In0.1875Ga0.8125P/Si0.84375Ge0.15625 on GaP(110) by ML-HSE06 + SOC (remark: this method failed a lab check) → Ec(Si₀.₈₄₃₇₅Ge₀.₁₅₆₂₅) - Ec(In₀.₁₈₇₅Ga₀.₈₁₂₅P) -0.39 eV